Neural-network predictions for materials that may not exist (not first-principles results)

[ML-r²SCAN+rVV10 shifted to the HSE06 gap] Zn4CdTe4S (I-4): index of refraction for c-polarized light (589 nm) = 2.96
[ML-r²SCAN shifted to the HSE06 gap] Mg2NaClO6 (Pnnm): index of refraction for c-polarized light (589 nm) = 1.61
[ML-r²SCAN shifted to the HSE06 gap] Sr4PoO6 (R-3c): index of refraction for c-polarized light (589 nm) = 2.12
[ML-r²SCAN+U+rVV10 shifted to the HSE06 gap] InTlPdCl6 (P312): index of refraction for c-polarized light (589 nm) = 2.05
[ML-r²SCAN shifted to the HSE06 gap] Sn3Ti2O10 (Cmmm): index of refraction for c-polarized light (589 nm) = 2.26
[ML-r²SCAN+rVV10 shifted to the HSE06 gap] BaMn3Ge2Se3S12 (Fdd2): index of refraction for c-polarized light (589 nm) = 2.87
[ML-r²SCAN+rVV10 shifted to the HSE06 gap] Cs2FeCrS4 (Fddd): index of refraction for c-polarized light (589 nm) = 2.26
[ML-r²SCAN+U shifted to the HSE06 gap] In2Fe4O9 (Cc): index of refraction for c-polarized light (589 nm) = 2.23
[ML-r²SCAN shifted to the HSE06 gap] Sm3HgInS7 (P63): index of refraction for c-polarized light (589 nm) = 2.76
[ML-r²SCAN shifted to the HSE06 gap] RbCsGeF6 (Fddd): index of refraction for c-polarized light (589 nm) = 1.41
[ML-r²SCAN+rVV10 shifted to the HSE06 gap] Li7Ag2As3 (Cc): index of refraction for c-polarized light (589 nm) = 3.83
[ML-r²SCAN+rVV10 shifted to the HSE06 gap] BiTaBr2F16 (Pcca): index of refraction for c-polarized light (589 nm) = 1.63